Surrogate-model predictions

According to ML-r²SCAN+rVV10, the chromium(110)/dimolybdenum carbide (101) (ζ-Fe2N structure) interface (remark: this method has passed no lab check, and failed one on pairs that react) has a work of interfacial separation per unit area of 4 J/m^2.
At the ML-r²SCAN+rVV10 level, the iridium(001)/aluminum fluoride (011̄2) (rhombohedral trifluoride structure) interface (remark: this method failed a lab check: a work of adhesion's change between two substrates) shows a work of interfacial separation per unit area of 0.4 J/m^2.